monoclinic Sb₃O₄F in Cc, #9 by ML-DFT (r2SCAN) -> CBM effective mass 1.42 m_e
Cs6Ge2As4Pt3 in P1 by ML-r²SCANh -> estimated VBM–CBM gap 1.24 eV
triclinic KY₂AuO₅ in P1̄, #2, migration of the Au vacancy, ion charge: 2, path: the easiest by ML-HSE06 on a learned potential's paths -> barrier height for migration 1.78 eV
triclinic Pu₂Al₃Zn₂Co₂Si₆ in P1, #1, Co–Zn exchange defect, charge: 0 by ML-DFT (r2SCAN) -> antisite pair formation energy (nearby sites) 0.89 eV
orthorhombic Ge₄S₉ in Pca2₁, #29 by ML-r²SCAN+rVV10, without spin-orbit coupling, over all directions -> CBM effective mass 1.11 m_e
InGaO₃(0001) [P6₃/mmc]/InVO₄(011) [Cmcm] heterojunction, fit 2 by ML-r²SCAN+rVV10 with HSE06 band edges -> valence band discontinuity ΔE_v (positive if higher in InGaO₃) 0.31 eV
monoclinic YbInLa₂O₈ in P2/c, #13 by ML-r²SCAN+U -> formation enthalpy -2.73 eV/atom
tetragonal Hg₅V₃O₁₂Cl in P4̄2m, #111 by ML-DFT (r2SCAN) -> estimated VBM–CBM gap 2.13 eV
Fe4AgH6Br10 in P-1 by ML-r²SCAN+U+rVV10 -> CBM effective mass 26.5 m_e
trigonal Y₂H₂TeSe in P3̄m1, #164 by ML-hybrid DFT (HSE06) -> estimated VBM–CBM gap 1.91 eV
amorphous Hf85Al15 oxynitride with 6% N by ML-DFT (r2SCAN) (remark: a learned potential made the glass) -> static relative permittivity 18.5
Hf2MoN3 in C2/m by ML-DFT (r2SCAN) -> Drude plasma frequency 3.75 eV
PbMgGeS4 in I-4, (001) surface by ML-r²SCAN+rVV10 -> ionisation energy 6.24 eV
triclinic Mn₂₁Zn₃B₈O₄₀ in P1̄, #2, migration of the O vacancy, ion charge: 2, path: the easiest by ML-r²SCAN+U on a learned potential's paths -> barrier height for migration 0.98 eV
tetragonal TiNb₄Mo₃ in P4/mmm, #123 by ML-DFT (r2SCAN) -> Drude plasma frequency 6.25 eV
cubic Ca₂Sb₇I (111) surface in P2₁3, #198 by ML-DFT (r2SCAN) -> specific surface energy 0.26 J/m2
tetragonal NaIr₅P₃ in P4/nmm, #129 by ML-DFT (r2SCAN) -> compression modulus 185 GPa
trigonal ordered Rb₀.₂₅Na₀.₇₅BaAlH₆ in P3m1, #156 by ML-hybrid DFT (HSE06) -> estimated VBM–CBM gap 4.06 eV
TiN(100) [Fm3̄m]/SrCaSi(100) [Pnma] by ML-r²SCAN+rVV10 (remark: this method failed a lab check) -> work of separation 0.66 J/m2
KRb3Be2F8 in P-3m1 by ML-DFT (r2SCAN) -> estimated VBM–CBM gap 7.52 eV
orthorhombic Ca₂Ta₆Se₁₉ in Cmcm, #63 by ML-hybrid DFT (HSE06) -> estimated VBM–CBM gap 0.00 eV
ScPd on top of AlN(0001) by ML-r²SCAN with HSE06 band edges (remark: this method failed a lab check) -> Φ_Bn 2.80 eV
Si-Y-O-N glass (cation ratio Si:Y = 64:36, N/(N+O) = 0.38) by an ML model of a learned potential -> density 3.73 g/cm3
Ca6RhAs2 in P-62m by ML-DFT (r2SCAN) -> estimated VBM–CBM gap 0.00 eV
tetragonal Ra₂HCl₂F in P4/nmm, #129 by ML-hybrid DFT (HSE06) -> estimated VBM–CBM gap 4.99 eV
rhombohedral CoLaO₃ in R3̄c, #167 by ML-r²SCAN+U -> static k value 28.8
InGaSiSnOx glass (In:Ga:Si:Sn = 57:28:10:5) by ML-r²SCAN+rVV10 (remark: a learned potential made the glass) -> E_form -1.97 eV/atom
La2RhTe3 in Cm, (010) surface by ML-DFT (r2SCAN) -> E_vac − E_F 3.77 eV
orthorhombic PBiO₄ in Pnna, #52, migration of the Bi vacancy, ion charge: 3, path: the easiest by ML-HSE06 on a learned potential's paths -> barrier height for migration 2.30 eV
monoclinic KPuNiF₆ in C2/c, #15 by ML-r²SCAN+U and HSE06 -> ε_inf 2.15
antiperovskite Sr₃GeO in Pnma, #62, B dopant on a Ge site by ML-hybrid DFT (HSE06) (remark: further charges may be stable) -> (0/−) CTL above the VBM 0.32 eV
rhombohedral KHfAsSe in R3m, #160 by ML-HSE06 with spin-orbit coupling where it matters -> CBM effective mass 0.46 m_e